Estimates for ideal, clean interfaces

When Pd (001) bonded to MoO<sub>2</sub> (010) is calculated with surrogate r2SCAN+rVV10 (remark: this method has passed no lab check, and failed one on pairs that react), the ideal work of separation (W<sub>sep</sub>) is 1.55 J/m2.
When C2/m Ni3Sn4(001) on Pnma SrNbO3(010) is calculated with surrogate r2SCAN+rVV10, the separation work is 1.74 J/m2.
When a film of Ta<sub>4</sub>AlC<sub>3</sub> (0001) on LuMg (111) is calculated with surrogate r2SCAN+rVV10, the separation work is 3.26 J/m2.
When Al (001) bonded to OsB<sub>2</sub> (210) is calculated with surrogate r2SCAN+rVV10 (remark: this method has passed no lab check, and failed one on pairs that react), the ideal work of separation (W<sub>sep</sub>) is 2.74 J/m2.
When P-6m2 TaN(10-11) on I-42d AgInS2(110) is calculated with surrogate r2SCAN+rVV10 (remark: this method failed a lab check: work of separation), the separation work is 2.97 J/m2.
We ran surrogate r2SCAN+rVV10 on Fm-3m Pb(100) on Cmcm YGe3(001) and found that its separation work is 1.14 J/m2.
We ran surrogate r2SCAN+rVV10 on a film of NdGa<sub>2</sub> (0001) on Pd<sub>4</sub>Se (001) and found that its separation work is 3.85 J/m2.
When a film of TiN (100) on Co<sub>2</sub>FeAl (100) is calculated with surrogate r2SCAN+rVV10, the separation work is 2.71 J/m2.
We ran surrogate r2SCAN+rVV10 on a film of Mo<sub>3</sub>Si (100) on RuSi (100) (remark: this method failed a lab check: work of separation) and found that its separation work is 4.9 J/m2.
We ran surrogate r2SCAN+rVV10 on I4/mmm Y2BiO2(103) on Fm-3m Al(110) and found that its separation work is 1.24 J/m2.
We ran surrogate r2SCAN+rVV10 on a film of Pd (111) on NiAl (111) and found that its separation work is 4.26 J/m2.
We ran surrogate r2SCAN+rVV10 on a film of Fe<sub>2</sub>B (001) on LaPb<sub>3</sub> (111) and found that its separation work is 2.4 J/m2.
We ran surrogate r2SCAN+rVV10 on a film of YNi<sub>2</sub> (100) on FeAs<sub>2</sub> (010) (remark: this method failed a lab check: work of separation) and found that its separation work is 3.18 J/m2.
When a film of AlB2-type YSi<sub>2</sub> (11-20) on PtAl (110) is calculated with surrogate r2SCAN+rVV10, the separation work is 2.74 J/m2.
We ran surrogate r2SCAN+rVV10 on a film of Ba<sub>2</sub>Nb<sub>5</sub>O<sub>9</sub> (001) on Al (110) and found that its separation work is 1.14 J/m2.
We ran surrogate r2SCAN+rVV10 on a film of Ta<sub>2</sub>Ni (110) on SnO<sub>2</sub> (101) (remark: this method failed a lab check: work of separation) and found that its separation work is 4.72 J/m2.